P4/mmm TiAl(001) on P-3m1 MgO2H2(0001) | ML-r²SCAN+rVV10 with HSE06 band edges (remark: this method failed a lab check) | barrier height Φ$_{Bn}$ 1.9 eV
Mo$_5$Si$_3$ (100) [I4/mcm] deposited on BaMg$_2$As$_2$ (0001) [P$\bar{3}$m1] | ML-r²SCAN+rVV10 with HSE06 band edges (remark: this method failed a lab check) | barrier height Φ$_{Bn}$ 0.4 eV
I4/mmm TiGa3(001) on Pnnm OsP2(101) | ML-r²SCAN+rVV10 with HSE06 band edges (remark: this method failed a lab check) | barrier height Φ$_{Bn}$ 0.7 eV
Fm-3m HfN(100) on Pmc21 AlGaN2(100) [wurtzite (11-20)] | ML-r²SCAN+rVV10 with HSE06 band edges (remark: this method failed a lab check) | barrier height Φ$_{Bn}$ 1.6 eV
I4/mmm TiAl3(001) on P4/nmm SmSF(001) | ML-r²SCAN+rVV10 with HSE06 band edges (remark: this method failed a lab check; 4f levels left out) | barrier height Φ$_{Bn}$ -0.2 eV
VNi$_3$ (101) [I4/mmm] deposited on HfO$_2$ (10$\bar{1}$) [P2$_1$/c] | ML-r²SCAN+rVV10 with HSE06 band edges (remark: this method failed a lab check) | barrier height Φ$_{Bn}$ 1.6 eV
Fm-3m YSb(100) on F-43m BP(100) | ML-r²SCAN+rVV10 with HSE06 band edges (remark: this method failed a lab check) | barrier height Φ$_{Bn}$ 1.2 eV
PrMg (110) [Pm$\bar{3}$m] deposited on CuAlS$_2$ (110) [I$\bar{4}$2d], lattice match 2 | ML-r²SCAN+rVV10 with HSE06 band edges (remark: this method failed a lab check; 4f levels left out) | barrier height Φ$_{Bn}$ 1.1 eV
YSi$_2$ (10$\bar{1}$1) [P6/mmm] deposited on AlInP$_2$ (112) [P$\bar{4}$m2] [zincblende (110)] | ML-r²SCAN+rVV10 with HSE06 band edges (remark: this method failed a lab check) | barrier height Φ$_{Bn}$ 1.0 eV
Pnma NiSi(111) on P42/mnm TiO2(110) | ML-r²SCAN+rVV10 with HSE06 band edges (remark: this method failed a lab check) | barrier height Φ$_{Bn}$ 0.5 eV
SrHg (111) [Pm$\bar{3}$m] deposited on SiO$_2$ (10$\bar{1}$1) [P3$_2$21], lattice match 2 | ML-r²SCAN+rVV10 with HSE06 band edges (remark: this method failed a lab check) | barrier height Φ$_{Bn}$ 2.4 eV
ScRh$_3$ (100) [Pm$\bar{3}$m] deposited on KNdTe$_2$ (10$\bar{1}$1) [R$\bar{3}$m], lattice match 2 | ML-r²SCAN+rVV10 with HSE06 band edges (remark: this method failed a lab check; 4f levels left out) | barrier height Φ$_{Bn}$ 0.6 eV